HfNi20SnS6 (No. 44) by ML-r²SCAN -> 550 nm reflectance 52.9 %
Ta7NbGaNiSn7Pd7 (No. 2) by ML-r²SCAN -> 550 nm reflectance 52.2 %